Estimated by a model fitted to DFT

ML-predicted r2SCAN+rVV10 run on Pm-3m YAg(111) on Pm-3m YB6(111) finished: work of separation = 1.86 J/m²
ML-predicted r2SCAN+rVV10 run on CsCl-type ThTe(110) deposited on tetragonal SnO₂(110) (remark: this method failed a lab check: work of separation) finished: work of separation = 2.59 J/m²
ML-predicted r2SCAN+rVV10 run on Cu(001) on Sr-terminated SrVO₃(001) (remark: this method has passed no lab check, and failed one on pairs that react) finished: work of separation = 1.01 J/m²
ML-predicted r2SCAN+rVV10 run on tetragonal Ir₃Si(101) deposited on cubic AlP(110) (remark: this method failed a lab check: work of separation) finished: work of separation = 2.8 J/m²
ML-predicted r2SCAN+rVV10 run on cubic BaSnO₃(100) deposited on tetragonal Cu₂CdSiTe₄(001) finished: work of separation = 0.97 J/m²
ML-predicted r2SCAN+rVV10 run on tetragonal RbAlF₄(001) deposited on ferroelectric orthorhombic ZrO₂(100) finished: work of separation = 0.15 J/m²
ML-predicted r2SCAN+rVV10 run on Fm-3m Co2MnSi(110) on Fddd TiSi2(111) finished: work of separation = 3.12 J/m²
ML-predicted r2SCAN+rVV10 run on rhombohedral B(01-12) deposited on cubic Tl₂PtCl₆(100) finished: work of separation = 1.12 J/m²
ML-predicted r2SCAN+rVV10 run on cubic PrB₆(111) deposited on orthorhombic Ca₂Ge(100) (remark: this method failed a lab check: work of separation) finished: work of separation = 1 J/m²
ML-predicted r2SCAN+rVV10 run on fcc Pd(110) deposited on rhombohedral LaAlO₃(10-14) (remark: this method failed a lab check: work of separation) finished: work of separation = 1.64 J/m²
ML-predicted r2SCAN+rVV10 run on P6/mmm NbB2(0001) on Fm-3m ZrO2(111) (remark: this method failed a lab check: work of separation) finished: work of separation = 2.27 J/m²
ML-predicted r2SCAN+rVV10 run on P63mc AlN(11-20) on Fm-3m Cs2PbCl6(100) finished: work of separation = 0.38 J/m²
ML-predicted r2SCAN+rVV10 run on cubic C(111) deposited on rhombohedral NaScO₂(10-14) finished: work of separation = 0.81 J/m²
ML-predicted r2SCAN+rVV10 run on P4/mmm Ba2Nb5O9(001) on Fd-3m ZnGa2O4(100) (remark: this method failed a lab check: work of separation) finished: work of separation = 2.07 J/m²
ML-predicted r2SCAN+rVV10 run on cubic TaC(100) deposited on cubic BAs(100) (remark: this method failed a lab check: work of separation) finished: work of separation = 1.68 J/m²
ML-predicted r2SCAN+rVV10 run on NaCl-type NdTe(100) deposited on tetragonal LaCuOS(001) (remark: this method failed a lab check: work of separation) finished: work of separation = 1.33 J/m²